Approximate values: calculated results with some random noise added.

Evaluating the Em (3D, upper bound) for Br hopping between interstitial positions in α-quartz GeO2 (-1 charge state) with approximate r2SCAN meta-GGA gives 0.4 eV.
Density functional theory with approximate r2SCAN meta-GGA puts the Em (3D, upper bound) for Ar hopping between interstitial positions in β-Ga2O3 (neutral) at about 2.59 eV.
Approximate r²SCAN+rVV10 with HSE06 band edges n-type barrier height for tetragonal Mo5Si3 (110) on trigonal GeO2 (10-11) (remark: this method failed a lab check: a barrier's change between two metals on one substrate): about 0.48 eV.
The value we adopt for the approximate r2SCAN meta-GGA 3D migration energy barrier Em of vanadium migration by the interstitial mechanism in GaP (F-43m, zinc-blende, charge +2, unpaired electrons: 3) is 1.49 eV.
